Within ML-DFT (r2SCAN), Mn3Ru (Immm) is found to have an energy advantage of parallel spin alignment over the best alternative arrangement of -269 meV per magnetic atom. CaSn2 (I41/amd) was studied in ML-DFT (r2SCAN), where its bare Drude plasma energy equals 4.4 eV. La2TmN6 (C2/m) was studied in ML-DFT (r2SCAN), where its modulus of hydrostatic compression equals 111 GPa. Hf4RuCo3 (Im-3m) was studied in ML-DFT (r2SCAN), where its DOS at EF equals 0.40 per eV per atom.